Predictions of a model fitted to DFT for possibly hypothetical materials

Calculations on SnCoSb (110) (Pmn21) with ML-r2SCAN meta-GGA yield a sulfur adsorption energy calculated with the r²SCAN functional of -0.9 eV.

With ML-RPBE, we obtain for BiCrMg14 (111) (Amm2) a RPBE adsorption energy of CO of -0.6 eV.

Calculations on hydrogen silsesquioxane (10-10) (P321) with an ML model of the study of adsorption in HSE06+D4 (starting from r2SCAN's structures) yield an E_ads of OH (HSE06+D4) of 1.6 eV.

Calculations on Ga3Nb3Y4Si8 (012) (P1) with an ML model of the study of adsorption in HSE06+D4 (starting from r2SCAN's structures) yield an E_ads of CO (HSE06+D4) of -1.9 eV.

Calculations on the (111) surface of NiCr2Ge13 (I4/mmm) with ML-RPBE yield a RPBE adsorption energy of HCOO of -1.0 eV.

Calculations on TaZr5Sc2N8 (001) (I4/mmm) with an ML model of the study of adsorption in HSE06 (starting from r2SCAN's structures) yield a ΔE_ads(CO) at the HSE06 level of -1.1 eV.

Calculations on WY2N4 (001) (P21/c) with an ML model of the study of adsorption in HSE06 (starting from r2SCAN's structures) yield a HSE06 ΔE_ads(O) of 0.8 eV.

Calculations on SiNi4Sb12Rh7 (120) (P4/m) with ML-BEEF-vdW, on RPBE's structures yield an adsorption energy ΔE_S calculated with the BEEF-vdW functional of -0.8 eV.